formula & symmetry & case & theory & remark & result \\
\hline
tetragonal CdGeN2 & I-42d & substitutional nickel impurity at the cadmium site & ML-HSE06 & further charges may be stable & E(+1/0) - E_VBM 0.55 eV \\
Pb3Ca/alumina gate stack, interfacial oxygen 4.5 nm⁻² & - & - & ML-r2SCAN & a learned potential made the glass & unrelaxed W_sep 2.54 J/m² \\
tin (100)/thortveitite-type yttrium disilicate (110) interface & - & - & ML-r2SCAN+rVV10 & this method failed a lab check & work of separation 0.52 J/m² \\
rhombohedral ordered Cd0.5Zn0.5Te & R3m & substitutional nickel impurity at the tellurium site & an ML model of the study of a defect (r2SCAN, against HSE06's band edges) & further charges may be stable & defect formation enthalpy at mid-gap E_F under the growth conditions most favourable to the defect 2.11 eV \\
HfOs/silicon (001) & - & - & ML-r2SCAN with HSE06 band edges & this method failed a lab check & electron injection barrier 0.29 eV \\
Ga2RhB2 & Immm & (110) surface & an ML model of the study of adsorption in HSE06+D4 (starting from r2SCAN's structures) & - & adsorption energy of oxygen from HSE06 with the D4 dispersion correction -0.56 eV \\
In2O3-SiO2-GeO2-WO3 glass (31.6 mol% In2O3, 9.2 mol% GeO2 and 7.9 mol% WO3, balance SiO2) & - & - & ML-r2SCAN with HSE06's shift & a learned potential made the glass; this method failed a lab check & estimated E_Tauc 3.81 eV \\
crystalline Ru3W/alumina gate stack, interfacial oxygen 7 nm⁻² & - & - & ML-r2SCAN & a learned potential made the glass; this method failed a lab check & effective metal work function 5.59 eV \\
hexagonal Y10FeZn3 & P63/mmc & - & ML-r2SCAN & - & formation energy from the elements -0.13 eV atom⁻¹ \\
Si0.63Al0.37O1.48N0.22 glass & - & - & ML-r2SCAN+rVV10 & a learned potential made the glass & Young's modulus E 107 GPa \\
CuFeTeO5F & Pna21 & - & ML-r2SCAN+U & - & hole effective mass m_h* 6.9 m_0 \\
Rh(In) alloy at 400 K & - & - & ML-r2SCAN & - & grain-boundary segregation free energy ΔG_seg -0.56 eV \\
cubic SrSb2S4 & Fd-3m & - & ML-r2SCAN & - & bulk modulus B_0 50.8 GPa \\
Mn3Se2I2 & C2/m & - & ML-r2SCAN+rVV10 & - & conduction-band effective mass 1.06 m_0 \\
monoclinic CaRuSi2O7 & C2 & - & ML-r2SCAN+rVV10, averaged at 300 K & - & average hole effective mass 4.8 m_0 \\
monoclinic La2Rh2Si(001) slab & C2/c & - & ML-r2SCAN & - & vacuum work function 2.58 eV \\
CoScO3 & P63/mmc & (10-10) surface & ML-r2SCAN+U & - & IP 5.39 eV \\
tetragonal Ba4PbSe5(120) slab & I4 & - & ML-r2SCAN+rVV10 & - & surface energy per unit area 0.48 J/m² \\
monoclinic PdAuZn2 & P2/c & - & ML-r2SCAN & - & estimated electronic band gap 0.00 eV \\
orthorhombic SrTiV2O8 & C222 & - & ML-r2SCAN & - & electronic contribution to the dielectric constant 4.28 \\
trigonal AlSnS2 & P3m1 & - & ML-HSE06 & - & estimated electronic band gap 0.00 eV \\
amorphous As15Se85 & - & - & ML-r2SCAN+D3 & a learned potential made the glass & estimated bandgap without tail states 1.61 eV \\
calcium sulfide (100) (Fm-3m)/thorium mononitride (100) (Fm-3m) & - & - & ML-r2SCAN+rVV10 & this method failed a lab check & work of separation 0.88 J/m² \\
amorphous Ge47Se53 & - & - & ML-r2SCAN & a learned potential made the glass & static dielectric constant ε_0 19.0 \\
monoclinic YNb3O9 & P21 & - & ML-r2SCAN & without LO-TO splitting & highest optical phonon frequency at Γ 912 cm⁻¹ \\
Ba3GeO (010) (Pnma)/rubidium iodide (100) (Fm-3m) & - & - & ML-r2SCAN+rVV10 with HSE06 band edges & - & barrier height for holes going from the film to the substrate 4.16 eV \\
Te84Ga7Ge5Sb4 glass & - & - & ML-r2SCAN+D3 & a learned potential made the glass & estimated bandgap without tail states 0.88 eV \\
lanthanum (001)/Hf-terminated aluminium diboride-type hafnium diboride (0001) interface & - & - & ML-r2SCAN+rVV10 & this method failed a lab check & work of separation 2.62 J/m² \\
orthorhombic FePdPtScO6 & Cccm & - & ML-r2SCAN+U & - & conduction-band effective mass 4.1 m_0 \\
Fdd2 TiP2S6(100) on Fd-3m C(100) & - & - & ML-r2SCAN+rVV10 with HSE06 band edges & - & barrier height for holes going from the film to the substrate -0.09 eV \\
tetragonal Bi2O2Se & I4/mmm & (Bi_Se + Se_Bi) defect complex, charge: 0 & ML-r2SCAN & - & formation energy of a close antisite pair 4.43 eV \\
NaRbRh5CuAu4In20 & Cm & (001) surface & ML-RPBE & - & RPBE adsorption energy of CO -0.87 eV \\